# Estimates from a network trained on simulations (not first-principles results)

| Crystal | Space group | Functional | Remark | Predicted bandgap [eV] |
|---|---|---|---|---|
| As1 Au5 Tl1 | P4/mmm, #123 | ML-HSE | - | 0.0 |
| Nb7 O32 Sn8 Zr1 | I-42m, #121 | ML-HSE | - | 0.2 |
| Be2 Nb2 O7 | F-43m, #216 | ML-GW (G0W0 from r²SCAN) | - | 4.2 |
| Co2 Cu1 Fe1 Pd2 Rh3 | P312, #149 | ML-HSE | - | 0.0 |
| C26H34N4O6S2 | P-1 | ML-HSE | - | 3.7 |
| Nd2Mo4O15 | P-1 | ML-HSE | 4f levels left out | 4.5 |
| K5Na3Ta3Nb5O24 | P1 | ML-HSEsol | - | 3.3 |
| Cu1 Po1 | F-43m, #216 | ML-GW (G0W0 from HSE06) | - | 0.1 |
| H3 K1 Se2 | Cmc21, #36 | ML-HSE | - | 4.2 |
| SrIrF6 | R-3 | ML-HSE | - | 2.1 |
| Bi1 Pd1 Sn1 | F-43m, #216 | ML-HSE | - | 0.0 |
| Zn8PoSe7 | F-43m | ML-GW (G0W0 from r²SCAN) | - | 1.8 |
| Co1 Cu1 In1 O6 | P-31c, #163 | ML-HSE | - | 0.6 |
| Nd2GeO5 | Cmc21 | ML-PBE0 | 4f levels left out | 6.0 |
| BaBiSn3AlO7 | P31c | ML-HSE | - | 2.7 |
| F18 Fr9 Mo1 V2 | Fm-3m, #225 | ML-HSE | - | 2.2 |
| Hf1 Li2 O8 P2 | P-3, #147 | ML-HSE | - | 7.0 |
| Ga1 Li4 O12 Sn4 | Pc, #7 | ML-HSE | - | 1.6 |
| Ba1 K1 La1 O5 Si1 | Ima2, #46 | ML-HSE | - | 5.4 |
| La1 Li1 Te2 | R3m, #160 | ML-HSE06+D3 | - | 1.8 |
| Ge2 Mg2 Pt1 Ru1 | Ibam, #72 | ML-HSE | - | 0.0 |
| As1 Br1 Cd1 Zn1 | R3m, #160 | ML-HSE | - | 1.6 |
| Y2RhGa | R-3m | ML-HSE | - | 0.0 |
| Al1 F1 O1 | Cmcm, #63 | ML-HSE | - | 7.2 |